KGaH2CO5; ML-estimated enthalpy of formation; -1.73 eV/atom

- Hf$_{5}$Pb$_{3}$: ML-estimated ΔH_f ~ -0.38 eV per atom

Key facts about SmI2
• ML-estimated enthalpy of formation: -1.9 eV/atom

Recall: the ML-estimated formation enthalpy of O$_{2}$Si$_{0.01}$Zr$_{0.99}$ is -3.84 eV/atom.